crystal; symmetry; system; functional; remark; result
Al2Sn2S5; P-3m1; S_Sn center; an ML model of the study of a defect (r2SCAN+rVV10, against HSE06's band edges); further charges may be stable; defect's formation energy in mid-gap, under the growth that favours it 0.81 eV
TaS2(0001) on an AlP(111)A substrate; -; -; ML-r2SCAN+rVV10; this method failed a lab check; work of separation 0.97 J/m²
ReCl3; C2/m; -; ML-PBEsol+U; -; electronic permittivity 5.03
glassy gallium-germanium-arsenic-selenium (11 at.% Ga, 25 at.% Ge, 7 at.% As and 57 at.% Se); -; -; an ML model of a learned potential; -; density 4.49 g/cm³
Ba2SiS4; P21/m; (001) surface, from the bulk band edges; ML-HSE06 hybrid DFT; -; ionization potential 4.81 eV
tetragonal Al2S3; -; Mg_Al center; ML-HSE06 hybrid DFT; further charges may be stable; transition level above valence band (0/-1) 0.27 eV
Ca(111)/Mg-terminated KMgF3(001) (cubic perovskite type); -; -; ML-r2SCAN+rVV10 with HSE06 band edges; -; electron barrier 2.09 eV
Li6TlSn3; P2_1/m; -; ML-r2SCAN meta-GGA; -; estimated band gap 0.00 eV
amorphous Nb74Mg22Zr4 oxide; -; -; ML-r2SCAN meta-GGA; a learned potential made the glass; static dielectric constant 20.8
Au2Mn3(001) slab; Cmcm; -; ML-r2SCAN+rVV10; -; surface energy 1.57 J/m²
largely disordered Y3Pt on amorphous HfO2; -; -; ML-r2SCAN meta-GGA; "a learned potential made the glass; this method failed a lab check"; effective work function 3.34 eV
LaAl2Si2; P-3m1; -; ML-r2SCAN meta-GGA; -; shear modulus 44.3 GPa
W(110) on LiYF4(101) (scheelite structure); -; -; ML-r2SCAN+rVV10 with HSE06 band edges; -; electron barrier 3.90 eV
Cu2CaSiTe3S; Cm; v_Si center; ML-HSE06 hybrid DFT; further charges may be stable; transition level above valence band (0/-1) 0.69 eV
Zr6RuIr5; P2/m; -; ML-r2SCAN meta-GGA; -; energy of formation -0.86 eV per atom
CaCoO(TaO4); P2_12_12_1; -; ML-r2SCAN+U; -; mean electron mass 2.55 electron masses